Surrogate-model predictions for materials that may not exist (not first-principles results)

## CaSbO4 (P4/nmm)
ML-r²SCAN+U results
cV(298 K): 0.518 J g⁻¹ K⁻¹

## Mg3RhIr2Ag3 (C2/c)
ML-r2SCAN results
resistivity–mean free path product (ρλ): 16.3 ×10⁻¹⁶ Ω m²

## Ba2Zn13Cr3Ni14 (P2)
ML-r2SCAN results
C11: 177 GPa

## HfSi2 (101)–Ag (111) interface
ML-r²SCAN+rVV10 results
metal–substrate distance: 1.95 Å

## BaAl2SiO3N2 (P-1), at 300 K
ML-r2SCAN results
LTC along the c-axis: 3.6 W/m·K

## VSr6Mn (Pmmn)
ML-r2SCAN results
small-sphere absorption in water over the 700–1350 nm range: 8.01 μm²/μm³

## Li5GaGe2 (P21/m)
ML-r2SCAN results
C66: 35.0 GPa

## Na2Si2O5 (Ccc2)
ML-r²SCAN shifted to the HSE06 gap results
Δn(λ → ∞): 0.0080

## Ba3YN24 (P4/mmm)
ML-r2SCAN results
product of resistivity and electron mean free path along the least favourable axis: 144 ×10⁻¹⁶ Ω m²

## Zr3GeO8 (I-42m), Nb-for-Zr substitution, optimal growth conditions for forming the defect
ML-r²SCAN with HSE06 band edges results
remark: further charges may be stable
defect formation energy at the valence band maximum (q = +1): -2.44 eV

## LuSc3O6 (P21/c)
ML-r2SCAN results
density: 5.76 g/cm³

## Mn2VO4(OH) (Pnma)
ML-r2SCAN results
maximum polar LO phonon wavenumber: 3258 cm-1

## SrMg14CoO16 (Pmmm)
ML-r²SCAN+U shifted to the HSE06 gap results
Abbe value: 53.7

## Mg2OGa8 (P4/mmm)
ML-r2SCAN results
hyperbolic bandwidth: 0.000 eV

## Ca3Cd2Bi18Mo18Rh (P4/mmm)
ML-r²SCAN+rVV10 results
vm: 1.93 km s⁻¹

## Zn3Mn2Cu (P4/mmm)
ML-r2SCAN results
product of resistivity and electron mean free path along the least favourable axis: 17.2 ×10⁻¹⁶ Ω m²